# ML estimates for possibly hypothetical materials

With ML-r²SCAN+rVV10 on a learned potential's paths, we obtain for vacancy-mediated Te self-diffusion in rhombohedral InSb3Te6 [R-3m] (ion charge: -2, path: the easiest) a migration energy barrier of 1.05 eV.